A fitted model's guesses for real and hypothetical materials (not simulated directly).

| Crystal | Theory | Remark | Valence band offset ΔE_v (positive if lower in the second layer) [eV] |
|---|---|---|---|
| Si0.28125Ge0.71875/Si0.5625Ge0.3125Sn0.125 on Si0.75Ge0.25(001) | ML-HSE06 with spin–orbit coupling | this method failed a lab check | 0.00 |